{"compound": "MgP2", "space_group": "Cc", "system": "Mg migration by the vacancy mechanism, charge: 2, path: the easiest", "method": "ML-HSE06 on a learned potential's paths", "activation energy for migration [eV]": 0.74}
{"compound": "Na₂Nb₃O₄", "space_group": "P3̄1c", "method": "ML-r²SCAN", "ΔHf [eV/atom]": -2.09}
{"compound": "LaInO₃–YGaO₃ heterointerface, pseudomorphic on BaZrO₃(001)", "method": "an ML model of a dielectric-dependent hybrid with spin–orbit coupling", "remark": "this method failed a lab check", "valence band step from YGaO₃ to LaInO₃ [eV]": 0.07}
{"compound": "Ra₂GeSe₄", "space_group": "Ama2", "system": "point defect Se_Ge, growth conditions giving the lowest defect formation energy", "method": "ML-r2SCAN+rVV10 with HSE06 band edges", "remark": "further charges may be stable", "defect formation energy E^f for a mid-gap Fermi level [eV]": 1.68}